Calculated results with some random noise added

Calculations on a vacancy–Sc defect pair (v_{Si}–Sc_{Si}) in 4H-CSi with approximate HSE06 (remark: Sc_Si–v_Si(-1) can rearrange into a lower defect; Sc_Si–v_Si can rearrange into a lower defect; v_Si can rearrange into a lower defect) yield a complex binding energy for E_F at midgap (isolated defects minus complex) of 0.2 eV.
Calculations on Ta on Hf's site next to Y on Hf's site in HfZrO4 (Pc) (an ordered alloy) with approximate HSE06 (remark: some electrons of Ta_Hf–Y_Hf(-4) may be the host's own) yield a (4−/−) defect level above the top of the valence band of 5.57 eV.
With approximate HSE06, we obtain for a F–Al defect pair (F_{O}–Al_{Hf}) in ferroelectric orthorhombic HfO2 a complex binding energy for (Al_{Hf}-F_{O})^0 formed from Al_{Hf}^- + F_{O}^+ (isolated defects minus complex) of 1 eV.